Estimated by a model fitted to DFT

[ML-r2SCAN+rVV10] fluorite-type NiSi2 (111)/cubic CeO2 (111) interface (remark: this method failed a lab check: work of separation): interface separation energy = 2.73 J m-2
[ML-r2SCAN+rVV10] orthorhombic Ti6Ge5 (011)/trigonal MgCl2 (0001) interface (remark: this method failed a lab check: work of separation): interface separation energy = 0.22 J m-2
[ML-r2SCAN+rVV10] hexagonal Tc (0001)/monoclinic ZnV2O6 (001) interface (remark: this method failed a lab check: work of separation): interface separation energy = 1.78 J m-2
[ML-r2SCAN+rVV10] cubic SrHg (111)/β-Mn-type Mo3Al2C (100) interface: interface separation energy = 2.23 J m-2
[ML-r2SCAN+rVV10] Fm-3m Na2Te(110) on Pnma SnS(100): interface separation energy = 0.32 J m-2
[ML-r2SCAN+rVV10] orthorhombic PtF4 (100)/rhombohedral MgPSe3 (0001) interface: interface separation energy = 0.35 J m-2
[ML-r2SCAN+rVV10] tetragonal CdSnAs2 (110)/cubic Cs2TeCl6 (110) interface: interface separation energy = 0.35 J m-2
[ML-r2SCAN+rVV10] cubic LaZn (110)/rhombohedral RbLuO2 (10-14) interface (remark: this method failed a lab check: work of separation): interface separation energy = 0.87 J m-2
[ML-r2SCAN+rVV10] tetragonal TiAl (101)/M'-GdTaO4 (001) interface (remark: this method failed a lab check: work of separation): interface separation energy = 1.98 J m-2
[ML-r2SCAN+rVV10] I4/m Ga2Te5(101) on R-3m Sr2NI(10-11): interface separation energy = 0.56 J m-2
[ML-r2SCAN+rVV10] cubic YSb (100)/tetragonal LaOF (100) interface (remark: this method failed a lab check: work of separation): interface separation energy = 0.73 J m-2
[ML-r2SCAN+rVV10] L21 Co2FeAl (110)/monoclinic Pd7Se2 (001) interface: interface separation energy = 3.1 J m-2